{"formula": "SnY6Se3S2", "sg": "No. 115", "xc": "ML-r2SCAN+rVV10", "plasma frequency [eV]": 3.62}
{"formula": "gold zinc silicide (Au8ZnSi2)", "sg": "No. 12", "xc": "ML-DFT-r2SCAN", "plasma frequency [eV]": 5.16}
{"formula": "Hf-Ni-Bi compound Hf2NiBi2", "sg": "No. 194", "xc": "ML-DFT-r2SCAN", "plasma frequency [eV]": 2.76}
{"formula": "Y-Cu-Pt compound YCu2Pt2", "sg": "No. 36", "xc": "ML-DFT-r2SCAN", "plasma frequency [eV]": 3.67}
{"formula": "Ru-Rh-Pt compound RuRh7Pt4", "sg": "No. 164", "xc": "ML-DFT-r2SCAN", "plasma frequency [eV]": 7.23}
{"formula": "Zr6B2CS3", "sg": "Fm-3m", "xc": "ML-DFT-r2SCAN", "plasma frequency [eV]": 3.36}
{"formula": "Ga4Re6NiAg2Os3", "sg": "R3m", "xc": "ML-DFT-r2SCAN", "plasma frequency [eV]": 2.66}
{"formula": "uranium platinum phosphide (UPt2P2)", "sg": "No. 139", "xc": "ML-DFT-r2SCAN", "plasma frequency [eV]": 2.56}